compound	functional	remark	predicted optical band gap (Tauc) [eV]
a-Ga0.47As0.2Se0.18Te0.15	ML-r2SCAN with HSE06's shift	a learned potential made the glass; this method failed a lab check	1.04
a-Zr0.54Si0.46O2	ML-r2SCAN with HSE06's shift	a learned potential made the glass; this method failed a lab check	5.49
a-Se0.66As0.26In0.08	ML-r2SCAN with HSE06's shift	a learned potential made the glass; this method failed a lab check	1.50
a-Si0.72B0.16Mg0.12O1.8	ML-r2SCAN with HSE06's shift	a learned potential made the glass; this method failed a lab check	7.23
a-La0.93Si0.07O1.53	ML-r2SCAN with HSE06's shift	a learned potential made the glass; this method failed a lab check	4.98
a-Hf0.64Al0.22Y0.14O1.82	ML-r2SCAN with HSE06's shift	a learned potential made the glass; this method failed a lab check	5.59
amorphous W oxide	ML-r2SCAN with HSE06's shift	a learned potential made the glass; this method failed a lab check	3.90
a-Te0.46Bi0.26La0.21W0.07O1.83	ML-r2SCAN with HSE06's shift	a learned potential made the glass; this method failed a lab check	3.64
a-Se0.71As0.25S0.04	ML-r2SCAN with HSE06's shift	a learned potential made the glass; this method failed a lab check	1.53
a-Te0.65As0.2Ge0.11Sb0.04	ML-r2SCAN with HSE06's shift	a learned potential made the glass; this method failed a lab check	0.65
a-B0.33Si0.28Zr0.21Ti0.18O1.84	ML-r2SCAN with HSE06's shift	a learned potential made the glass; this method failed a lab check	4.62
a-Ta0.61Te0.36Ge0.03O2.3	ML-r2SCAN with HSE06's shift	a learned potential made the glass; this method failed a lab check	4.13